Machine-learning estimates, not calculations

Pmmn TaNi<sub>3</sub> (001) on P6<sub>3</sub>mc cadmium sulfide (10-10) was studied in estimated r²SCAN+rVV10 (remark: this method failed a lab check: work of separation), where its work of separation per unit area equals 1.8 J m-2.
Within estimated r²SCAN+rVV10, Pnma IrGe (001) on P6<sub>3</sub>/mmc samarium (0001) is found to have a work of separation per unit area of 3.6 J m-2.